Within ML-r2SCAN, HfCrFeGa4 (space group P422) is found to have an Im ε_inter at ħω = 0.5 eV of 55.
Within ML-r2SCAN+rVV10, Y18In3Pt4Se17 (space group C2/m) is found to have an Im ε_inter at ħω = 0.5 eV of 31.4.
Within ML-r2SCAN, Ti2InBe2 (space group Cmmm) is found to have an Im ε_inter at ħω = 0.5 eV of 41.1.
Within ML-r2SCAN, CaAuNi4 (space group P6/mmm) is found to have an Im ε_inter at ħω = 0.5 eV of 64.
Within ML-r2SCAN+rVV10, Sr2ScInTe4 (space group P2/m) is found to have an Im ε_inter at ħω = 0.5 eV of 0.237.
La24Eu8Zn8CoNi3 (space group R-3m) was studied in ML-r2SCAN, where its Im ε_inter at ħω = 0.5 eV equals 89.
Ba3Ga5Ge2W6 (space group P-62m) was studied in ML-r2SCAN, where its Im ε_inter at ħω = 0.5 eV equals 26.8.
CaLa2InSn2Rh7 (space group Cm) was studied in ML-r2SCAN, where its Im ε_inter at ħω = 0.5 eV equals 56.